Approximate values from a learned model for materials that may not exist (not first-principles results).

## CrRh₃Zn₂ intermetallic [Cmmm]
ML-HSE results
predicted bandgap energy: 0.0 eV

## Au₆Ge₈SbO₂₄ [P1]
ML-HSE results
predicted bandgap energy: 0.7 eV

## potassium scandium copper antimonide KSc₂Cu₂Sb₃ [P-3m1]
ML-HSE results
predicted bandgap energy: 0.0 eV

## ordered Mg₀.₅Cd₀.₅S [R3m]
ML-GW (G₀W₀@r²SCAN) results
predicted bandgap energy: 3.6 eV